| compound | symmetry | system | theory | surface formation energy [J/m²] |
|---|---|---|---|---|
| Bi2SnAu | P4/nmm, #129 | (2 0 1) surface plane | ML-RPBE | 0.19 |
| Mo4W2LaNa3Se8 | P-1, #2 | (0 0 1) surface plane | ML-r2SCAN meta-GGA | 0.44 |
| SrSnI4 | P21 | (111) surface | ML-r2SCAN meta-GGA | 0.11 |
| Sr3BaP2O | I4mm, #107 | (0 0 1) surface plane | ML-r²SCAN+rVV10 | 0.57 |
| MnNbGa2 | I4/mmm | (116) surface | ML-r2SCAN meta-GGA | 1.58 |
| C16H8BrClF3NO | P-1, #2 | (0 0 1) surface plane | ML-r²SCAN+rVV10 | 0.11 |
| Sc2WTe5 | P312 | (11-20) surface | ML-r2SCAN meta-GGA | 0.40 |
| In2Mg3P4 | Pnnm, #58 | (1 0 0) surface plane | ML-r2SCAN meta-GGA | 0.65 |